A machine-learned model estimated all of the following values to approximate the stated functional; they are not calculations or measurements. Some random noise has been added.

Property: work of separation (relaxed separated slabs minus the joined interface, per unit area, with the impurity on its preferred side); system: Pd2Si(10-11) (Fe2P structure) covered first with an amount of H equivalent to 1/3 ML and then with Mo(110) (remark: this method has passed no lab check, and failed one on pairs that react); ML-r2SCAN+rVV10 value: 2.9 J/m2.
Within ML-r2SCAN, the relaxed work of separation (cost per unit area of detaching the film, with the impurity on the more favourable face) for Pt(111) bonded to RuO2(100) (rutile structure) with Al impurities at 1.2e15 cm⁻² in between (remark: not checked against measurements) comes to 3.5 J/m².
Applied to interstitial Sc at the interface of Ge(110) with an overlayer of TaGe2 (CrSi2 type) (remark: an idealized interface), ML-r2SCAN gives the segregation energy (negative when the best interface site is more stable than a site inside the semiconductor) as -2.95 eV.
[ML-r2SCAN] The segregation energy per atom (most stable interface position minus a position inside the semiconductor) for Sr5Si3 on SiGe(001) with S at a site normally held by Si at the interface (remark: an idealized interface) is -4.29 eV.
Density functional theory with ML-HSE06 puts the pair stabilization energy (energy saved by combining two neutral defects into a neutral complex) for the first-neighbour pair formed by substitutional Ag on the B site and the N interstitial in BAs at 0.6 eV.
Q: What is the ML-r2SCAN segregation energy (energy change on moving the dopant from inside the semiconductor to its most stable interface site) for a single Te atom replacing Si located at the SiGe(001)/Mo2C boundary (remark: an idealized interface)? A: about -2.2 eV.
In this work, the pairing energy (isolated neutral defects minus neutral pair, positive if bound) for the 1NN complex of a single Pt atom replacing Si with F on the Si sublattice in Si (Fd-3m) at the ML-HSE06 level is 2.6 eV.
The predicted work of separation after relaxation for the In(101)/Ta2O5(111) (B-type pentoxide structure) junction incorporating 12.0 H atoms per square nanometre (remark: not checked against measurements), using ML-r2SCAN, is 0.5 J/m2.
